crystal & space group & method & estimated band gap [eV] \\
\hline
Ta$_3$ZnC$_2$ & P6$_3$/mmc & ML-r2SCAN meta-GGA & 0.00 \\